These calculated values have been blurred a little, so none is exact.

Result for a Σ9(221) grain boundary in Cu with C in hole 1 and C in hole 3 and O for its roomy atom and S for its tight atom, approximate HSE06 (Ansatz, on a learned potential's structure, coarse mesh) level, segregation energy per defect: -0.59 eV.
The metastable transition level above valence band (0/-1) for the N_{O}–Sc_{Zr} complex in monoclinic ZrO2 (remark: N_O–Sc_Zr(0) is lower with its parts further apart), according to approximate r²SCAN, is about 1.4 eV.
Density functional theory with approximate r²SCAN puts the migration barrier (along [0 0 1]) for Au migration by the interstitial mechanism in SiO2 (P3221, α-quartz, charge +1) at about 0.2 eV.
Estimated hole barrier from the lower sheet into the upper for WSeTe/W0.5Mo0.5Te2 bilayer (remark: this method failed a lab check: barrier for holes) (approximate r²SCAN+rVV10 with HSE06 band edges): 0.2 eV.
The valence offset (film less substrate) that approximate r²SCAN+rVV10 with HSE06 band edges assigns to monoclinic SrBi2O4(100) on top of orthorhombic Ta3N5(001) is -1.87 eV.
Estimated hole barrier from the first layer into the second for AlAs0.8125P0.1875/GaAs on GaAs(001) (approximate HSE06 + SOC): -0.63 eV.
System: Ga on In's site next to a vacancy of In in bixbyite In2O3 (Ia-3) (remark: Ga_In–v_In(+2) can rearrange into a lower defect; the host may rearrange around Ga_In–v_In(+2); the host may rearrange around Ga_In–v_In(+1)); functional: approximate HSE; transition level above valence band (+2/+1): about 0.06 eV.
Estimated segregation energy (from the interior of In0.5Al0.5As) for Fe_Al or Fe_In at the In0.5Al0.5As/InP(001) interface (at a coverage of 1.43 × 10¹⁴ atoms cm⁻²) (approximate r²SCAN): -0.10 eV.
Density functional theory with approximate r²SCAN+rVV10 with HSE06 band edges puts the conduction offset (film less substrate) for tetragonal CdGeAs2(110) on top of rhombohedral RbSmSe2(10-11) (remark: 4f levels left out) at -0.62 eV.
The table lists the approximate HSE binding energy (positive if they attract) (between neutral defects) for the Ti_{Hf}–Zr_{Hf} complex in monoclinic HfO2 as -0.41 eV.
For the tin interstitial at site 2 (2 Ti and 6 Si neighbours) in an amorphous Ti0.33Si0.67 contact layer on silicon (sample 3), the segregation energy from the bulk expected from approximate HSE06 + SOC is about 0.58 eV.
According to approximate HSE, the partition energy (inside In0.25Ga0.75As less inside GaAs) for the Sb-on-As substitutional defect at the interface of In0.25Ga0.75As on (001)-oriented GaAs (at a coverage of 1.56 × 10¹⁴ atoms cm⁻²) equals about -0.03 eV.
The predicted top of the highest hop in which the guest moves for diffusion of tin-site magnesium via tin vacancies in rutile SnO2 (P4_2/mnm, net charge -6) (remark: r2SCAN's barrier changed by -0.51 eV from the smaller supercell to the larger, so it may not be converged in the cell's size; The guest and the vacancy have formal charges of one sign, so they may repel, and be kept together only by the definition; In r2SCAN a form with the empty site further from the guest, or the host further rearranged, lies up to 1.0 eV below the lowest compact form; In r2SCAN, at the lowest form, a mostly filled level lies 0.35 eV above the host's conduction edge, so with that method's gap the defect may not hold this charge there), using approximate HSE, is 1.72 eV.
Within the approximate r²SCAN+rVV10 with HSE06 band edges approximation, the hole barrier for a cubic ScSb(100)/cubic MnS(100) Schottky contact (remark: this method failed a lab check: a barrier's change between two metals on one substrate) takes the value about 1.27 eV.
